Formula; Symmetry; System; Method; Remark; Ionization energy [eV]
hexagonal WTiZnBa3O9; P63mc; (10-10) surface, from the bulk band edges; ML-HSE06; -; 5.4
tetragonal CuLuO2; P42/mmc; (102) surface, from the bulk band edges; ML-r2SCAN; -; 4.6
triclinic Sc3NiO6; P1; (01-2) surface, from the bulk band edges; ML-HSE06; -; 6.9
rhombohedral CaGeC2O6; R-3; (0001) surface, from the bulk band edges; ML-HSE06; -; 6.8
orthorhombic P3N5; Cmcm; (110) surface, from the bulk band edges; ML-r2SCAN; -; 6.5
triclinic Ti7Ir6O24; P-1; (010) surface, from the bulk band edges; ML-r2SCAN+U; -; 5.5
orthorhombic GaCd2PN4; Pmn21; (010) surface, from the bulk band edges; ML-HSE06; -; 5.0
rhombohedral TiSc2MgS6; R-3; (0001) surface, from the bulk band edges; ML-HSE06; -; 6.3
orthorhombic Ba3CS5; Pnma; (210) surface, from the bulk band edges; ML-r2SCAN+rVV10; -; 4.6
tetragonal ScYN2; P4/mmm; (001) surface, from the bulk band edges; ML-r2SCAN; -; 3.1
C4H4BrRbN2O3; P21/c; (100) surface, from the bulk band edges; ML-r2SCAN+rVV10; -; 5.9
Er(SeO3)Cl; Pnma; (121) surface, from the bulk band edges; ML-r2SCAN; 4f levels left out; 7.8